| crystal | space group | functional | energy of formation [eV per atom] |
|---|---|---|---|
| AgCu$_2$In$_2$Cr$_3$Se$_8$ | C2/m | ML-r2SCAN meta-GGA | -0.59 |